compound & space group & theory & electron effective mass [electron masses] \\
\hline
CaV3Fe3As3O16 & P21/m & ML-r2SCAN+U & 11 \\